{"compound": "Mn24Si3B3Rh4", "space_group": "Cmme", "method": "ML-r2SCAN", "remark": "without LO-TO splitting", "maximum zone-center phonon frequency (no LO-TO splitting) [1/cm]": 532}
{"compound": "Dy2YTiBiO9", "space_group": "P1, No. 1", "method": "ML-r2SCANh", "remark": "without LO-TO splitting", "maximum zone-center phonon frequency (no LO-TO splitting) [1/cm]": 721}
{"compound": "Ca3Lu2Si3O12", "space_group": "Ia-3d", "method": "ML-r2SCAN", "remark": "without LO-TO splitting", "maximum zone-center phonon frequency (no LO-TO splitting) [1/cm]": 977}
{"compound": "ThScTaGa2O9", "space_group": "I4/mmm, No. 139", "method": "ML-r2SCAN", "remark": "without LO-TO splitting", "maximum zone-center phonon frequency (no LO-TO splitting) [1/cm]": 809}
{"compound": "AuSbTe", "space_group": "P21/c", "method": "ML-r2SCAN", "remark": "without LO-TO splitting", "maximum zone-center phonon frequency (no LO-TO splitting) [1/cm]": 173}
{"compound": "Co18Cu2P3Au", "space_group": "P-42_1m, No. 113", "method": "ML-r2SCAN", "remark": "without LO-TO splitting", "maximum zone-center phonon frequency (no LO-TO splitting) [1/cm]": 390}
{"compound": "Ca5Te4O", "space_group": "I4/mmm, No. 139", "method": "ML-r2SCAN+rVV10", "remark": "without LO-TO splitting", "maximum zone-center phonon frequency (no LO-TO splitting) [1/cm]": 355}
{"compound": "BaPd(AsO4)2", "space_group": "R-3, No. 148", "method": "ML-r2SCAN", "remark": "without LO-TO splitting", "maximum zone-center phonon frequency (no LO-TO splitting) [1/cm]": 893}
{"compound": "LiBaBO3", "space_group": "P2_1/c, No. 14", "method": "ML-r2SCAN", "remark": "without LO-TO splitting", "maximum zone-center phonon frequency (no LO-TO splitting) [1/cm]": 1277}
{"compound": "LaSn2Se4", "space_group": "I-42d", "method": "ML-r2SCAN+rVV10", "remark": "without LO-TO splitting", "maximum zone-center phonon frequency (no LO-TO splitting) [1/cm]": 186}
{"compound": "C3H5N2NaO4S", "space_group": "P2_1/c, No. 14", "method": "ML-r2SCAN+rVV10", "remark": "without LO-TO splitting", "maximum zone-center phonon frequency (no LO-TO splitting) [1/cm]": 3620}
{"compound": "Ca2TaPO6", "space_group": "P2_1/c, No. 14", "method": "ML-r2SCAN+U", "remark": "without LO-TO splitting", "maximum zone-center phonon frequency (no LO-TO splitting) [1/cm]": 908}
{"compound": "Ho3ReO7", "space_group": "C222_1, No. 20", "method": "ML-r2SCAN", "remark": "without LO-TO splitting", "maximum zone-center phonon frequency (no LO-TO splitting) [1/cm]": 834}
{"compound": "Cs3In2F9", "space_group": "P-3m1, No. 164", "method": "ML-r2SCAN", "remark": "without LO-TO splitting", "maximum zone-center phonon frequency (no LO-TO splitting) [1/cm]": 534}
{"compound": "Li4Pb3Ni3Nb2O16", "space_group": "Cm, No. 8", "method": "ML-r2SCAN+U", "remark": "without LO-TO splitting", "maximum zone-center phonon frequency (no LO-TO splitting) [1/cm]": 730}
{"compound": "MnBr2", "space_group": "P-3m1, No. 164", "method": "ML-r2SCAN+U+rVV10", "remark": "without LO-TO splitting", "maximum zone-center phonon frequency (no LO-TO splitting) [1/cm]": 213}
{"compound": "PrHoF6", "space_group": "P-4m2, No. 115", "method": "ML-r2SCAN", "remark": "without LO-TO splitting", "maximum zone-center phonon frequency (no LO-TO splitting) [1/cm]": 475}
{"compound": "CuCd2InSe4", "space_group": "I-42m, No. 121", "method": "ML-r2SCAN", "remark": "without LO-TO splitting", "maximum zone-center phonon frequency (no LO-TO splitting) [1/cm]": 204}
{"compound": "Ba3Mg2Cu2As4", "space_group": "P-3m1, No. 164", "method": "ML-r2SCAN+rVV10", "remark": "without LO-TO splitting", "maximum zone-center phonon frequency (no LO-TO splitting) [1/cm]": 276}
{"compound": "C3H9N9O", "space_group": "P2_1, No. 4", "method": "ML-r2SCAN+rVV10", "remark": "without LO-TO splitting", "maximum zone-center phonon frequency (no LO-TO splitting) [1/cm]": 3614}
{"compound": "RbErS2", "space_group": "P6_3/mmc, No. 194", "method": "ML-r2SCAN+rVV10", "remark": "without LO-TO splitting", "maximum zone-center phonon frequency (no LO-TO splitting) [1/cm]": 297}
{"compound": "TeI3Br", "space_group": "Pmn2_1, No. 31", "method": "ML-r2SCAN+rVV10", "remark": "without LO-TO splitting", "maximum zone-center phonon frequency (no LO-TO splitting) [1/cm]": 194}
{"compound": "RbGa2F6", "space_group": "Pnma", "method": "ML-r2SCAN+U", "remark": "without LO-TO splitting", "maximum zone-center phonon frequency (no LO-TO splitting) [1/cm]": 591}
{"compound": "TlH2C5S4", "space_group": "P-1, No. 2", "method": "ML-r2SCAN", "remark": "without LO-TO splitting", "maximum zone-center phonon frequency (no LO-TO splitting) [1/cm]": 2584}